About these data: all values are estimated by a machine-learned model of the named method and are neither calculated nor measured. Some random noise has been added.

Result for substitutional indium at the interface of TiGe₂ on Ge(111) (remark: an idealized interface), estimated DFT-r2SCAN level, segregation energy (negative when the best interface site is more stable than a site inside the semiconductor): -0.3 eV.
Within estimated DFT-r2SCAN, the relaxed work of separation (cost per unit area of detaching the film, with the impurity on the more favourable face) for the Zn(0001)/rutile-structured TiO₂(110) junction incorporating chromium at an areal density of 6.5 nm^-2 (remark: not checked against measurements) comes to 1.6 J/m².
The estimated DFT-r2SCAN result for the segregation energy of one sulfur atom in an interstitial position sitting between the Pt₂Si (ThH2 type) film and the Si(111) surface (remark: an idealized interface) is -0.3 eV.
Modelling a N substitutional on O next to a B interstitial defect in rutile (titanium dioxide) with estimated DFT-HSE06, one finds that the binding energy (neutral pair from neutral constituents, isolated defects minus complex) is about 2.9 eV.
Applied to a vanadium dopant on a Si site adjacent to Zr in an interstitial position in alpha-quartz silicon dioxide (P3₂21, No. 154), estimated DFT-HSE06 gives the binding energy (positive if they attract) (between neutral defects) as about 2.99 eV.
For the relaxed separation energy per unit area for an overlayer of Al(001) on TaSi₂(112̄1) with 8.7e14 atoms/cm² of phosphorus at the buried interface (remark: not checked against measurements), the estimated DFT-r2SCAN value is 1.20 J/m².
